In place of calculations or measurements, all entries below give a machine-learned model's estimate of what the named method would yield. Some random noise has been added.

The predicted interfacial segregation energy (energy at the preferred interface site, taking the semiconductor interior as zero) for gallium on the Si sublattice at the interface of HfSn on silicon (100) (remark: an idealized interface), using surrogate DFT (r2SCAN), is -0.96 eV.
For the CuAu (101)/dinickel silicide (210) (Co2Si structure) junction incorporating hydrogen at a coverage of 0.44 ML (remark: this method has passed no lab check, and failed one on pairs that react), the film-substrate work of separation (including relaxation, with the impurity remaining on the surface where it is more stable) expected from surrogate r2SCAN+rVV10 is about 2.2 J m-2.
For a system consisting of the Se–S complex (Se(Si)–S(i)) in zinc-blende Si0.5Ge0.5 (F-43m, chemically ordered alloy), the surrogate hybrid DFT (HSE06) binding energy (positive if they attract) (between neutral defects) is 0.9 eV.
Within surrogate DFT (r2SCAN), the energy of segregation (dopant at the optimal interface site minus dopant in the semiconductor) for tin occupying one Ge site placed at the HfSn-on-germanium (100) interface (remark: an idealized interface) comes to about -0.3 eV.
Within surrogate DFT (r2SCAN), the segregation energy (final minus initial energy as the dopant leaves the semiconductor interior for the best interface site) for boron substituting for Si at the interface that SiGe (110) forms with thulium (remark: an idealized interface) comes to -0.61 eV.
As for the lithium (110)-on-dimolybdenum carbide (111) (ζ-Fe2N structure) interface carrying titanium at 3.1 atoms per nm² (remark: not checked against measurements), the film-substrate work of separation (including relaxation, with the impurity remaining on the surface where it is more stable) with surrogate DFT (r2SCAN) comes out at 2.14 J m-2.
The work of separation for silver (111) in contact with yttrium fluoride (001) (β-YF3 structure) across an interface containing chlorine at an areal density of 2.3 nm^-2 (remark: this method failed a lab check: a work of adhesion's change between two substrates), according to surrogate r2SCAN+rVV10, is 0.4 J m-2.
Q: What is the surrogate DFT (r2SCAN) work of adhesion (energy per area to part the interface into relaxed surfaces, leaving the impurity where the energy is lower) for rhodium (001) deposited over fluorine at an areal density of 5.8 nm^-2 on PtCoO2 (01-12) (delafossite structure) (remark: not checked against measurements)? A: 1.31 J m-2.
The short answer is that the surrogate hybrid DFT (HSE06) complex binding energy (neutral defects, energy cost of separating the pair) for a defect pair of the Pt interstitial and a Cl-on-O substitution (Ptᵢ–Cl_O) in cuprous oxide (No. 224) is about 1.3 eV.
In the surrogate DFT (r2SCAN) description of the platinum (001)/palladium silicide (11-21) (Fe2P structure) boundary decorated with 3.8e14 silicon atoms per square centimetre (remark: not checked against measurements), the relaxed work of separation is about 2.5 J m-2.
Evaluating the dopant segregation energy for the lanthanum disilicide (ThSi2 type)/SiGe (100) heterointerface hosting an interstitial nickel atom (remark: an idealized interface) with surrogate DFT (r2SCAN) gives about -2.0 eV.
The trap binding energy (last interstitial only, all species neutral, positive if trapped) that surrogate hybrid DFT (HSE06) assigns to the defect in diamond cubic Si made by adding interstitial aluminum to a complex of one vacancy and one Zn on adjoining lattice sites is about 4.9 eV.
The surrogate r2SCAN+rVV10 value of the relaxed interfacial work of separation for the copper (001)/TiSi-ended pentatitanium trisilicide (10-11) (Mn5Si3 structure) interface after the addition of 1.4e15 atoms/cm² of carbon (remark: this method has passed no lab check, and failed one on pairs that react) is about 2.2 J m-2.
In surrogate DFT (r2SCAN), the impurity-modified work of separation associated with a layer of titanium nitride (001) on a substrate of aluminum fluoride (01-12) (rhombohedral trifluoride structure) with an amount of titanium equivalent to 0.10 ML sandwiched between them (remark: not checked against measurements) is about 0.7 J m-2.
The surrogate hybrid DFT (HSE06) E_bind for neutral defects (energy released on pairing) for the Ag interstitial adjacent to the Ag interstitial in zinc blende SiGe (ordered arrangement of the alloy atoms) is about 0.5 eV.
We report the surrogate hybrid DFT (HSE06) E_b for neutral pair from neutral constituents (positive means attraction) for the Ru-S pair (Ru_i–S_Ge) in diamond-cubic Ge (Fd-3m) as about 1.8 eV.
